Re3B on Si(111) by ML-r2SCAN with HSE06 band edges (remark: this method failed a lab check) → n-type Schottky barrier 0.54 eV
LaIr₅ on H-terminated diamond(110) by ML-r2SCAN with HSE06 band edges (remark: this method failed a lab check) → n-type Schottky barrier 4.15 eV
Sc₃CoC₄ on germanium(111) by ML-r2SCAN with HSE06 band edges (remark: this method failed a lab check) → n-type Schottky barrier 0.47 eV
yttrium dicarbide on Ga₂AsP(110) by ML-r2SCAN with HSE06 band edges (remark: this method failed a lab check) → n-type Schottky barrier 0.95 eV
ditungsten boride on AlGaN₂(0001) by ML-r2SCAN with HSE06 band edges (remark: this method failed a lab check) → n-type Schottky barrier 1.45 eV
PdGe on β-Ga2O3(-201) by ML-r2SCAN with HSE06 band edges (remark: this method failed a lab check) → n-type Schottky barrier 0.70 eV
YCu₂ on Ga₂AsP(001) by ML-r2SCAN with HSE06 band edges (remark: this method failed a lab check) → n-type Schottky barrier 0.74 eV
Hf₅Ga₃ on In₂AsP(001) by ML-r2SCAN with HSE06 band edges (remark: this method failed a lab check) → n-type Schottky barrier -0.04 eV
CrSi on Si(111) by ML-r2SCAN with HSE06 band edges (remark: this method failed a lab check) → n-type Schottky barrier 0.49 eV
ZrPd3 on H-terminated diamond(001) by ML-r2SCAN with HSE06 band edges (remark: this method failed a lab check) → n-type Schottky barrier 4.62 eV
SrGe on SiGe(110) by ML-r2SCAN with HSE06 band edges (remark: this method failed a lab check) → n-type Schottky barrier 0.71 eV
yttrium antimonide on silicon(111), with Mg segregated at the interface by ML-r2SCAN with HSE06 band edges (remark: this method failed a lab check) → n-type Schottky barrier 0.45 eV
scandium arsenide on zinc selenide (001) by ML-r2SCAN with HSE06 band edges (remark: this method failed a lab check) → n-type Schottky barrier 0.94 eV
NbRh₃ on O-terminated diamond(001) by ML-r2SCAN with HSE06 band edges (remark: this method failed a lab check) → n-type Schottky barrier 3.40 eV
tantalum on SiGe(110) by ML-r2SCAN with HSE06 band edges (remark: this method failed a lab check) → n-type Schottky barrier 0.62 eV
CaAu₅ on In₂AsP(110) by ML-r2SCAN with HSE06 band edges (remark: this method failed a lab check) → n-type Schottky barrier -0.10 eV